Values estimated by a neural network for known or invented materials:

Sr3Ru4Sb2O18 (P321) by ML-r2SCAN+rVV10 => volume 14 Å³ per atom
Bi3Mn2O7 (Cm) by ML-r2SCAN+U => zero point energy 51 meV/atom